Rough figures, taken from calculations and perturbed at random

* ZnTe (space group F-43m), Cr migration by the interstitial mechanism, zinc-blende, charge 0, unpaired electrons: 4: approximate r²SCAN (remark: The search reached its limit of time before it had tried every likely hop, so a lower path is likelier than usual; In r2SCAN, at the highest saddle, a mostly filled level lies 0.15 eV above the host's conduction edge, so with that method's gap the defect may not hold this charge there; The lowest form's or the saddle's largest moves, in the smaller cell and then in HSE06, add up to over 0.8 Å, so HSE06's value is less sure) migration barrier (in all three dimensions) 0.25 eV
* monoclinic InGaZnO4 (space group #10), Al–O defect pair (Al(Ga)–O(i)), ordered alloy phase: approximate HSE06 transition level below conduction band (+1/0) 2.18 eV
* bixbyite In2O3 (space group #206), Zr–vacancy defect pair (Zr(In)–V(In)): approximate HSE06 (remark: Zr_In–v_In(+2) can rearrange into a lower defect; the host may rearrange around Zr_In–v_In(+2); v_In(+2) can rearrange into a lower defect; the host may rearrange around v_In(+2)) binding energy (positive if they attract) (Fermi level at the host's own trapped hole's level) -0.6 eV
* corundum (Al2O3), Ge–Ge defect pair (Ge(Al)–Ge(Al)): approximate HSE06 transition level above valence band (+2/0) 5.18 eV
* MgO (space group Fm-3m), Na on Mg's site next to interstitial H: approximate HSE06 binding energy (positive if they attract) (Fermi level at the valence band's top) 0.33 eV
* monoclinic HfO2 (space group P21/c), Zr on Hf's site next to interstitial Cu: approximate HSE06 transition level above valence band (+3/+2) 0.62 eV
* tetragonal ZrSiO4 (space group #141), As(i) migration, zircon-type, q=-1: approximate r²SCAN migration barrier (along [0 0 1]) 0.5 eV
* 2H-MoS2 (space group P63/mmc), Nb on Mo's site next to Se on S's site: approximate HSE06 binding energy (positive if they attract) (Fermi level at the conduction band's bottom) -0.18 eV
* zinc-blende SiGe, Ga–F defect pair (Ga(Si)–F(i)), ordered alloy phase: approximate HSE06 (remark: Ga_Si–F_i can rearrange into a lower defect; F_i can rearrange into a lower defect) binding energy (positive if they attract) (Ga_Si(-1) + F_i(-1) → Ga_Si–F_i(-2)) -0.35 eV
* m-ZrO2, N–F defect pair (N(O)–F(i)): approximate HSE06 (remark: N_O–F_i(0) can rearrange into a lower defect; N_O–F_i can rearrange into a lower defect; the host may rearrange around F_i(0); F_i can rearrange into a lower defect) binding energy (positive if they attract) (between neutral defects) 2.2 eV
* 4H-SiC, Ga–Si defect pair (Ga(Si)–Si(C)): approximate HSE06 (remark: Ga_Si–Si_C(+1) can rearrange into a lower defect; Ga_Si–Si_C can rearrange into a lower defect) transition level above valence band (+1/0) 0.79 eV
* rutile GeO2, Ga–Ga defect pair (Ga(Ge)–Ga(Ge)): approximate HSE06 transition level above valence band (-1/-2) 0.71 eV